Approximate values from a learned model for materials that may not exist (not calculations).

| Compound | Symmetry | Theory | Workfunction [eV] |
|---|---|---|---|
| GaZrY(0 0 1) surface | I4/mmm | ML-r2SCAN+rVV10 | 2.91 |